Machine-learning estimates, not calculations

At the ML-predicted r2SCAN+rVV10 level, LaAlO3(10-11) (R-3c) covered by Cd(10-10) (P6_3/mmc) (remark: this method failed a lab check: work of separation) shows a work of separation of 0.72 J/m².
According to ML-predicted r2SCAN+rVV10, PrAlO3(01-12) (R-3c) covered by LiBr(100) (Fm-3m) has a work of separation of 0.77 J/m².
At the ML-predicted r2SCAN+rVV10 level, R-3m Ti8C5(01-12) on F-43m ZnTe(100) (remark: this method failed a lab check: work of separation) shows a work of separation of 1.43 J/m².
According to ML-predicted r2SCAN+rVV10, TaP(103) (I4_1md) covered by W2C(111) (Pbcn) has a work of separation of 3.5 J/m².
At the ML-predicted r2SCAN+rVV10 level, P63/mmc Hf(10-10) on Pmn21 AgCu2PS4(110) (remark: this method failed a lab check: work of separation) shows a work of separation of 2.78 J/m².
According to ML-predicted r2SCAN+rVV10, B(01-12) (R-3m) covered by HfN(100) (Fm-3m) (remark: this method failed a lab check: work of separation) has a work of separation of 3.02 J/m².
At the ML-predicted r2SCAN+rVV10 level, ZrTe(11-20) (P-6m2) covered by K(110) (Im-3m) shows a work of separation of 0.62 J/m².
At the ML-predicted r2SCAN+rVV10 level, Fm-3m TiC(100) on P-62m Pt2Ge(10-10) shows a work of separation of 3.1 J/m².
According to ML-predicted r2SCAN+rVV10, CuSbS2(001) (Pnma) covered by SrSn(001) (Cmcm) (remark: this method failed a lab check: work of separation) has a work of separation of 1.04 J/m².
According to ML-predicted r2SCAN+rVV10, Ta6S(10-1) (C2/c) covered by CoSn2(101) (I4/mcm) has a work of separation of 2.79 J/m².
At the ML-predicted r2SCAN+rVV10 level, I4/mmm Pt2Si(100) on P63/mmc Dy(0001) shows a work of separation of 4.15 J/m².
According to ML-predicted r2SCAN+rVV10, the interface between Rh(111) and PbWO4(001) (scheelite structure) (remark: this method failed a lab check: a work of adhesion's change between two substrates) has a work of separation of 0.99 J/m².
According to ML-predicted r2SCAN+rVV10, MgTe(10-10) (P6_3mc) covered by ZrPtGe(001) (Pnma) (remark: this method failed a lab check: work of separation) has a work of separation of 1.12 J/m².
According to ML-predicted r2SCAN+rVV10, Ba2PbO4(001) (I4/mmm) covered by GaP(100) (F-43m) has a work of separation of 1.08 J/m².
According to ML-predicted r2SCAN+rVV10, P63/mmc MnSb(10-11) on Fd-3m Ge(110) (remark: this method failed a lab check: work of separation) has a work of separation of 1.74 J/m².
At the ML-predicted r2SCAN+rVV10 level, I4/mmm ZrH2(112) on P2/c ZnWO4(010) (remark: this method failed a lab check: work of separation) shows a work of separation of 1.57 J/m².